Surrogate-model predictions

## β-Ga2O3 (space group C2/m, monoclinic), Mn replacing Ga adjacent to interstitial Li
ML-estimated HSE06 hybrid DFT results
complex binding energy (Mn_Ga^{••} + Li_i^{•} -> (Mn_Ga-Li_i)^{•••}, energy released on pairing): -0.67 eV

## alpha-Al2O3, K replacing Al adjacent to interstitial Be
surrogate HSE06 hybrid DFT results
complex binding energy (K_Al′ + Be_i^{••} -> (K_Al-Be_i)^{•}, energy released on pairing): 1.76 eV

## 4H-SiC (space group P63mc), As on Si's site next to Ga on C's site
surrogate HSE06 hybrid DFT results
remark: shallow levels aren't counted
(2+/+) level relative to the valence band maximum: 0.12 eV